The numbers that follow are not calculations or measurements: all are machine-learned estimates of what the specified method would give. Some random noise has been added.

The value we adopt for the ML-estimated HSE06 binding energy (neutral pair from neutral constituents, isolated defects minus complex) of a defect pair of a bromine-on-oxygen substitution and a phosphorus-on-oxygen substitution in rhombohedral LAO is about 3.76 eV.
The predicted association energy (positive means attraction) for neutral defects for a Ta interstitial defect adjacent to a W interstitial defect in α-germanium, using ML-estimated HSE06, is 1.7 eV.
We consider the C interstitial attached to a vacant site bordered by three Se in substitutional positions in diamond-cubic germanium (remark: all defects neutral), for which the ML-estimated HSE06 interstitial trapping energy is about 1.10 eV.
In this work, the best-site segregation energy (interface minus semiconductor interior) for C on a host lattice site at the interface between NbAl3 and Si (100) (remark: an idealized interface) at the ML-estimated r2SCAN level is -0.2 eV.
